Au2Ag3Ca in R32, rhombohedral, (10-14)-oriented surface; ML-DFT (r2SCAN); surface energy: 0.85 J/m²